Formula, Space group, Case, Theory, Remark, Result
HgSn2GdCsSeS6, "Cmcm, No. 63", -, ML-HSE06, -, estimated band gap 1.91 eV
Zn(0001) on PtCoO2(11−20) (delafossite structure), -, -, ML-r2SCAN+rVV10, this method failed a lab check, interface separation energy 1.75 J m⁻²
Nb3Hf on amorphous ZrO2 with 2 O/nm² between them, -, -, ML-r2SCAN, a learned potential made the glass; this method failed a lab check, effective work function (EWF) 3.77 eV
PtRu9Ni3VMg2, "R3m, No. 160", -, ML-r2SCAN, -, unscreened plasma frequency 3.67 eV
Im-3m Fe (100) deposited on Cmcm SnSe (010), -, -, ML-r2SCAN+rVV10 with HSE06 band edges, this method failed a lab check, n-SBH -0.03 eV
SrSi on an AlP (110) substrate, -, -, ML-r2SCAN with HSE06 band edges, this method failed a lab check, n-SBH 0.57 eV
FeNi3 on an AlN (0001) substrate, -, -, ML-r2SCAN with HSE06 band edges, this method failed a lab check, n-SBH 3.02 eV
Ba(110) on BaO(001) (rock salt structure), -, -, ML-r2SCAN+rVV10 with HSE06 band edges, -, n-SBH 0.05 eV
Au2Ti3C2, "R-3m, No. 166", (0001)-oriented surface, ML-r2SCAN, -, vacuum work function 3.87 eV
Zr3PdW2, P4/mmm, "Pd and W on each other's sites, charge: 0", ML-r2SCAN, -, E_f (close antisite pair) 0.35 eV
Hf2Ni on a GaN (000-1) substrate, -, -, ML-r2SCAN, -, specific interfacial energy -1.89 J m⁻²
Ga2Cd2O7, "Fd-3m, No. 227", -, ML-HSE06, -, estimated band gap 0.55 eV
MgAg2GeTe4, "I-4, No. 82", "neutral Ag-site vacancy, Ag-rich regime", ML-r2SCAN, -, defect formation energy 0.49 eV
Ca2MgO3, "Cc, No. 9", -, ML-r2SCAN, -, high-frequency dielectric constant 3.28
ScVO8Se2, "P2_1/c, No. 14", substitutional F on the O site, ML-HSE06, further charges may be stable, (+1/0) thermodynamic transition level above the valence band edge 1.87 eV
calcium dihydride, "Pnma, No. 62", substitutional La on the Ca site, ML-HSE06, further charges may be stable, (+1/0) thermodynamic transition level above the valence band edge 3.77 eV
barium oxide chloride, "P6_3mc, No. 186", -, ML-r2SCAN+rVV10, without LO-TO splitting, top zone-centre optical mode 351 cm⁻¹
Pt(001) on PbF2(110) (fluorite structure), -, -, ML-r2SCAN+rVV10, this method failed a lab check, interface separation energy 0.74 J m⁻²
SnAuK, "I4/mmm, No. 139", -, ML-r2SCAN, -, ΔE_f -0.34 eV/atom
CeMnNiB6, P2/c, -, ML-r2SCAN, -, K_0 205 GPa
PtNdAs, "P6_3/mmc, No. 194", (20-23)-oriented surface, ML-r2SCAN, -, surface energy σ 1.20 J m⁻²
Ia-3d Y3Al5O12(110) on I-42d MgSiAs2(001), -, -, ML-r2SCAN+rVV10 with HSE06 band edges, -, valence band offset E_v(Y3Al5O12) − E_v(MgSiAs2) -3.50 eV
Co8FeCr2Zn4V6, "P-4m2, No. 115", -, ML-r2SCAN, -, estimated band gap 0.00 eV
melt-quenched amorphous Ge22Sb18Se60, -, -, ML-r2SCAN+D3, a learned potential made the glass, estimated band gap excluding tail states 1.62 eV